## VNi2 on Ga2AsP(110)
ML-DFT-r2SCAN results
interface energy E$_{int}$: 0.79 J m-2